Estimated by a model fitted to DFT

ZnGa₂O₄(001) with a CuZn(110) overlayer by estimated r2SCAN+rVV10 (remark: this method failed a lab check: a work of adhesion's change between two substrates) → work of separation 1.06 J/m²
Pt(111) (Fm3̄m)/Fe₃C(010) (Pnma) interface by estimated r2SCAN+rVV10 → work of separation 5.36 J/m²
V(100) (Im3̄m)/SiO₂(100) (P4₁2₁2) interface by estimated r2SCAN+rVV10 (remark: this method failed a lab check: work of separation) → work of separation 2.74 J/m²
NbSb₂(101̄) (C2/m)/TaO₂(100) (P4₂/mnm) interface by estimated r2SCAN+rVV10 → work of separation 0.49 J/m²
BiCuS₂(001) (Pnma)/RbLuS₂(101̄4) (R3̄m) interface by estimated r2SCAN+rVV10 → work of separation 0.45 J/m²
CoPt(101) (P4/mmm)/Th₂N₂Te(101) (I4/mmm) interface by estimated r2SCAN+rVV10 (remark: this method failed a lab check: work of separation) → work of separation 1.23 J/m²
Ba₂HfS₄(001) (I4/mmm)/K₂PtCl₆(100) (Fm3̄m) interface by estimated r2SCAN+rVV10 → work of separation 0.3 J/m²
P63/mcm Zr5Ge3(10-10) on Fm-3m Co2MnAl(110) by estimated r2SCAN+rVV10 → work of separation 3.74 J/m²
SrTl(100) (Pm3̄m)/Ru₅Si₃(010) (Pbam) interface by estimated r2SCAN+rVV10 → work of separation 2.54 J/m²
Cr(111) (Im3̄m)/TaRu(111) (P4/mmm) interface by estimated r2SCAN+rVV10 → work of separation 4.4 J/m²
Pd₃Sn(100) (Pm3̄m)/V₈N(100) (P4₂/mnm) interface by estimated r2SCAN+rVV10 → work of separation 4.75 J/m²
SrSn(111) (Cmcm)/Ti(0001) (P6₃/mmc) interface by estimated r2SCAN+rVV10 → work of separation 2.18 J/m²
CoGa(110) (Pm3̄m)/Ti₈Se₃(201̄) (C2/m) interface by estimated r2SCAN+rVV10 → work of separation 3.75 J/m²
Mg₂Sn(110) (Fm3̄m)/HfSe₃(001) (P2₁/m) interface by estimated r2SCAN+rVV10 → work of separation 0.69 J/m²
PtAl(100) (P2₁3)/TiAl(101) (P4/mmm) interface by estimated r2SCAN+rVV10 → work of separation 3.45 J/m²
Ba₂NF(101̄4) (R3̄m)/ZnGa₂O₄(100) (Fd3̄m) interface by estimated r2SCAN+rVV10 → work of separation 1.86 J/m²
V₅Si₃(100) (I4/mcm)/BaHBr(001) (P4/nmm) interface by estimated r2SCAN+rVV10 (remark: this method failed a lab check: work of separation) → work of separation 0.97 J/m²
P63/mcm Nb5N6(10-12) on P4/mmm CoPt(101) by estimated r2SCAN+rVV10 → work of separation 2.27 J/m²
Ti₂GaN(0001) (P6₃/mmc)/HfO₂(100) (Pca2₁) interface by estimated r2SCAN+rVV10 (remark: this method failed a lab check: work of separation) → work of separation 3.1 J/m²
CrSBr(001) (Pmmn)/InN(101̄0) (P6₃mc) interface by estimated r2SCAN+rVV10 → work of separation 0.31 J/m²
R-3m PtCoO2(01-12) on Pm-3m SrTl(110) by estimated r2SCAN+rVV10 → work of separation 2.11 J/m²
ZrTe(112̄0) (P6̄m2)/TiIr₃(100) (Pm3̄m) interface by estimated r2SCAN+rVV10 → work of separation 3.43 J/m²
R-3 NiTiO3(0001) on R-3m Sb2Te3(0001) by estimated r2SCAN+rVV10 → work of separation 0.65 J/m²
ZrSi₂(001) (Cmcm)/Zr₃GeO₈(101) (I4̄2m) interface by estimated r2SCAN+rVV10 (remark: this method failed a lab check: work of separation) → work of separation 1.57 J/m²